Estimates for ideal, clean interfaces

Formula, Functional, Remark, Work of separation [J/m²]
AgGaS₂ (110) with a Zr₂Ni (101) overlayer, ML-estimated r2SCAN+rVV10, this method failed a lab check: work of separation, 3.14